Q: What does ML-RPBE give for the (011) face of SrSc$_{4}$O$_{7}$ (strontium scandium oxide) (P1)?
A: The adsorption energy of atomic oxygen at the GGA-RPBE level is 1.85 eV.

Q: What does ML-r²SCAN with hybrid band edges give for GaN covered by Ti$_{0.7}$Si$_{0.3}$O$_{1.22}$N$_{0.52}$ (remark: a learned potential made the glass; this method failed a lab check)?
A: The conduction band offset (Ti$_{0.7}$Si$_{0.3}$O$_{1.22}$N$_{0.52}$ relative to GaN) is 0.69 eV.

Task: estimate the ML-r²SCAN+rVV10 result for a rhombohedral Bi$_{2}$Se$_{3}$(0001)/cubic Li$_{3}$Sb(100) junction (remark: this method failed a lab check).
Answer: work of separation (WoS) 0.75 J/m²

Q: What does ML-r2SCAN meta-GGA give for Fr$_{4}$Hg$_{3}$F$_{10}$ (francium mercury fluoride) (I4/mmm)?
A: The valence-band hole effective mass is 1.38 m_0.

Q: What does ML-r²SCAN+rVV10 give for Al(111)/W$_{2}$C(111) (ζ-Fe2N structure) (remark: this method failed a lab check)?
A: The interfacial cleavage energy is 3.13 J/m².

Q: What does ML-r²SCAN+rVV10 give for Rh(111) on Pt-ended PtCoO2(0001) (delafossite structure) (remark: this method failed a lab check)?
A: The interfacial cleavage energy is 5.63 J/m².

Task: estimate the ML model of the study of adsorption in HSE06+D4 (starting from r²SCAN's structures) result for the (114) face of Rb$_{3}$Y$_{8}$Sc$_{4}$Tl$_{3}$Se$_{6}$ (I4mm).
Answer: HSE06-D4 adsorption energy of COOH -2.91 eV

Q: What does ML-HSE06 hybrid DFT give for the (110) face of La$_{2}$(CN$_{2}$)$_{3}$ (C2/m) (from the bulk band edges)?
A: The ionization energy is 6.21 eV.

Q: What does ML-r²SCAN+rVV10 give for Im-3m Na(110) on R-3m Bi(0001), fit 2 (remark: this method failed a lab check)?
A: The work of separation (WoS) is 0.66 J/m².

Task: estimate the ML-r²SCAN with HSE06 band edges result for N on S's site in Ag7PS6 (P213) (remark: further charges may be stable).
Answer: (0/1-) thermodynamic transition level above the valence band edge 0.32 eV

Q: What does ML-r²SCAN+rVV10 give for an orthorhombic LaRhO$_{3}$(100)/tetragonal MgF$_{2}$(101) junction, coincidence cell 2 (remark: this method failed a lab check)?
A: The work of separation (WoS) is 1.51 J/m².

Task: estimate the ML-r²SCAN, quasi-harmonic to first order result for Nb$_{3}$Bi$_{3}$TeN$_{2}$O$_{9}$ (I4$_{1}$/a).
Answer: mean linear thermal expansion coefficient at 300 K from r2SCAN 7.6 10⁻⁶/K

Task: estimate the ML-r2SCAN meta-GGA result for the (011) face of Y-Rh-Sn compound Y$_{2}$Rh$_{2}$Sn (Immm).
Answer: work function φ 3.57 eV

Q: What does ML-r2SCAN meta-GGA give for the (010) face of MgSiAsP (Cc)?
A: The ionization energy is 5.60 eV.

Q: What does ML-r2SCAN meta-GGA give for KMg$_{4}$SbTe$_{3}$ (P-3m1)?
A: The modulus of rigidity (G) is 16.2 GPa.

Q: What does ML-r²SCAN+rVV10 give for 1L-PtSe$_{2}$/IrO$_{2}$(110)?
A: The unrelaxed work of separation W$_{sep}$ is 0.77 J/m².

Q: What does ML-r2SCAN meta-GGA give for the (100) face of Lu$_{2}$(SeO$_{4}$)$_{3}$ (Pbcn)?
A: The surface energy γ is 0.50 J/m².

Q: What does ML-r2SCAN meta-GGA give for P$_{3}$Ag$_{4}$B$_{2}$ (C2/m)?
A: The enthalpy of formation is 0.05 eV atom⁻¹.

Q: What does ML-r2SCAN meta-GGA give for Ti$_{3}$Os/Al$_{2}$O$_{3}$ (remark: a learned potential made the glass)?
A: The unrelaxed work of separation is 3.56 J/m².

Q: What does ML-r²SCAN+rVV10 with HSE06 band edges give for P21/m Nb2Se3(10-1) on F-43m BN(110) (remark: this method failed a lab check)?
A: The electron barrier height is 2.77 eV.

Task: estimate the ML model of a dielectric-dependent hybrid+SOC result for the junction between PbZr$_{0.75}$Ti$_{0.25}$O$_{3}$ and SrZr$_{0.75}$Ti$_{0.25}$O$_{3}$ grown on BaHf$_{0.75}$Sn$_{0.25}$O$_{3}$(001) (remark: this method failed a lab check).
Answer: valence band offset (PbZr$_{0.75}$Ti$_{0.25}$O$_{3}$ relative to SrZr$_{0.75}$Ti$_{0.25}$O$_{3}$) 0.96 eV

Q: What does ML-r²SCAN+rVV10 give for Ca$_{4}$CoN$_{4}$ (calcium cobalt nitride) (I4/m)?
A: The bulk modulus B is 85 GPa.

Q: What does ML-r²SCAN with HSE06 band edges give for Rh2Sn on Si(001), with segregated Te (remark: this method failed a lab check)?
A: The electron barrier height is 0.49 eV.

Q: What does ML-HSE06 hybrid DFT give for antisite Cd on the O sublattice in MgCdO$_{2}$ (magnesium cadmium oxide) (P-4m2) (remark: further charges may be stable)?
A: The (1+/0) thermodynamic transition level above the valence band edge is 2.41 eV.